Surrogate-model predictions

Crystal	Theory	Remark	Result
ZrO2(001) [P42/nmc] covered by HfSi2(010) [Cmcm]	ML-estimated r2SCAN+rVV10	this method failed a lab check: work of separation	work of interfacial separation 2.5 J/m^2
Hf2N2S(0001) [P-3m1] covered by Ti5Si3(0001) [P63/mcm]	ML-estimated r2SCAN+rVV10	this method failed a lab check: work of separation	work of interfacial separation 2.3 J/m^2
CuPd(110) in contact with ε-TaN-type TaN(11−20)	ML-estimated r2SCAN+rVV10	this method has passed no lab check, and failed one on pairs that react	work of separation (WoS) 2.2 J/m^2
AuI(001) [P42/ncm] covered by ScPdSb(110) [F-43m]	ML-estimated r2SCAN+rVV10	-	work of interfacial separation 0.7 J/m^2
CuAlSe2(101) [I-42d] covered by LuNiSb(110) [F-43m]	ML-estimated r2SCAN+rVV10	-	work of interfacial separation 1.5 J/m^2
TaGe2(10-10) [P6222] covered by Mo2C(010) [Pbcn]	ML-estimated r2SCAN+rVV10	-	work of interfacial separation 4 J/m^2
Ti2InN(0001) [P63/mmc] covered by PrHg(111) [Pm-3m]	ML-estimated r2SCAN+rVV10	-	work of interfacial separation 2.8 J/m^2
R3m NiS(10-11) on P4/mmm TiAl(110)	ML-estimated r2SCAN+rVV10	-	work of interfacial separation 3.1 J/m^2
Al(111) [Fm-3m] covered by ErMg(110) [Pm-3m]	ML-estimated r2SCAN+rVV10	-	work of interfacial separation 2.3 J/m^2
Na2S(110) [Fm-3m] covered by Cd(0001) [P63/mmc]	ML-estimated r2SCAN+rVV10	this method failed a lab check: work of separation	work of interfacial separation 0.5 J/m^2
Pmc21 AlGaN2(010) [wurtzite (10-10)] on Pm-3m K3AuO(110)	ML-estimated r2SCAN+rVV10	-	work of interfacial separation 0.6 J/m^2
P-3m1 PtTe2(0001) on C2/m As2Te3(100)	ML-estimated r2SCAN+rVV10	this method failed a lab check: work of separation	work of interfacial separation 0.2 J/m^2